Estimates for ideal, clean interfaces

{"formula": "P4/mmm TiAl(110)/Cmce Ga(111) interface", "xc": "estimated r2SCAN+rVV10", "work of separation W_sep [J/m²]": 2.47}
{"formula": "interface between CoAl(110) and MgB-terminated MgB2(10−14)", "xc": "estimated r2SCAN+rVV10", "remark": "this method has passed no lab check, and failed one on pairs that react", "work of separation W_sep [J/m²]": 2.6}